# Properties predicted by machine learning for possibly hypothetical materials (not first-principles results)

| formula | symmetry | theory | bulk modulus B0 [GPa] |
|---|---|---|---|
| Li8N2Se | I41md | ML-DFT-r2SCAN | 52 |
| platinum indium boride (Pt7InB2) | Pmma, #51 | ML-DFT-r2SCAN | 231 |
| Ga2BAs2CS2 | I-42d, #122 | ML-DFT-r2SCAN | 86 |
| NaZnMnCoHf2O8F | P21/c | ML-r2SCAN+U | 152 |
| Ca3Mn3(AsO4)4 | P42nm, #102 | ML-r2SCAN+U | 103 |
| Sc3Mn3Al8 intermetallic | Immm, #71 | ML-DFT-r2SCAN | 87 |
| BeSiB2 | I41/amd | ML-DFT-r2SCAN | 167 |
| Nb3W2Re3 | Immm | ML-DFT-r2SCAN | 287 |